Estimates from a network trained on simulations for possibly hypothetical materials

ML-r2SCAN+rVV10 run on KLa2AlSe5 [I4/mcm], neutral Se vacancy, Se-rich finished: E_f = 3.09 eV